A fitted model's guesses for materials that may not exist (not first-principles results).

Q: What does an ML model of a dielectric-dependent hybrid with spin–orbit coupling give for a β-AlGaO$_3$/β-Al$_{0.75}$Ga$_{1.25}$O$_3$ heterostructure, (010) orientation, at the in-plane lattice constant of β-Al$_{0.25}$Ga$_{1.75}$O$_3$ (remark: this method failed a lab check)?
A: The hole barrier from β-AlGaO$_3$ into β-Al$_{0.75}$Ga$_{1.25}$O$_3$ is -0.03 eV.

Q: What does ML-HSE06 with spin–orbit coupling give for an Al$_{0.75}$Ga$_{0.25}$As/InSb heterostructure, (001) orientation, at the in-plane lattice constant of GaAs (remark: this method failed a lab check)?
A: The hole barrier from Al$_{0.75}$Ga$_{0.25}$As into InSb is -1.82 eV.

Q: What does ML-r²SCAN give for a film of VTi on HfSiO$_4$ (remark: a learned potential made the glass)?
A: The rigid work of separation is 2.99 J m⁻².

Task: estimate the ML-r²SCAN+rVV10 result for amorphous Ba$_{45}$Al$_{30}$As$_{14}$S$_{11}$ (remark: a learned potential made the glass).
Answer: gravimetric density 4.36 g/cm3

Task: estimate the ML-r²SCAN result for Cu$_2$CdSiS$_4$(001) surface (space group Pc) (from the bulk band edges).
Answer: E$_{vac}$ − E$_{VBM}$ 5.21 eV

Task: estimate the ML-r²SCAN+rVV10 with HSE06 band edges result for Fd-3m ZnGa2O4(100) on Pbca HfO2(010).
Answer: hole barrier from ZnGa$_2$O$_4$ into HfO$_2$ -0.17 eV

Task: estimate the ML-r²SCAN result for O solute in Ru at 900 K.
Answer: free energy of solute segregation to grain boundaries -1.40 eV

Q: What does ML-HSE06 give for ordered TlGa$_{0.5}$Al$_{0.5}$Te$_2$ (space group I$\bar{4}$2m)?
A: The predicted band gap is 0.95 eV.

Q: What does ML-r²SCAN give for Ba5TcO (space group C2/c)?
A: The formation energy per atom is -0.60 eV per atom.

Task: estimate the ML-r²SCAN with HSE06 band edges result for a ZrNi$_2$Ga/AlSb (110) Schottky junction (remark: this method failed a lab check).
Answer: barrier height Φ$_{Bn}$ 0.78 eV

Q: What does ML-r²SCAN with HSE06 band edges give for an Au$_3$Cu/N-terminated diamond (001) Schottky junction (remark: this method failed a lab check)?
A: The barrier height Φ$_{Bn}$ is 3.30 eV.

Q: What does ML-r²SCAN give for amorphous Mg58Al21Si15Ti6 oxide (remark: a learned potential made the glass)?
A: The formation energy per atom is -2.96 eV per atom.